According to ML-r2SCAN, rhombohedral Ta$_{4}$Os (No. 166) has a reflectance (450 nm) of 55.3 %. According to ML-r2SCAN, hexagonal Cs$_{3}$Mo$_{2}$O$_{6}$H$_{3}$ (No. 194) has an elastic constant (C33) of 45 GPa. According to ML-r2SCAN, cubic Zn$_{8}$Pt$_{7}$RhAu$_{16}$ (No. 216) has a sunlight absorbed by an opaque piece of 31.5 %. At the ML-r2SCAN level, ThYAu2 (P4/mmm) shows a reflectance (650 nm) of 59.9 %. According to ML-r2SCAN, tetragonal LaOs$_{2}$Zn$_{2}$Zr (No. 123) has a wavelength (dip in reflectance) of 483 nm. At the ML-r2SCAN shifted to the HSE06 gap level, monoclinic Na$_{3}$ScRh$_{2}$O$_{6}$ (No. 12) shows a refractive index at long wavelengths of 2.13. At the ML-r2SCAN+rVV10 level, tetragonal Ba$_{3}$V$_{3}$Ni$_{2}$C$_{5}$ (No. 129) shows a transverse sound speed of 2.50 km/s. According to ML-r2SCAN, ScTl4Bi3As8S24 (Pnma) has a highest longitudinal phonon frequency at gamma of 405 cm-1. According to ML-r2SCAN, a (100)-oriented surface of tetragonal Ca$_{4}$AuFe$_{3}$ (No. 123) has a tensile surface stress averaged over directions of 0.40 N/m. According to ML-r2SCAN, cubic CuSc$_{5}$S$_{8}$ (No. 216) has an elastic constant (C11) of 111 GPa. According to ML-r2SCAN, tetragonal BaCa$_{2}$Ni (No. 123) has a rms Fermi velocity of 3.76 ×10⁵ m/s.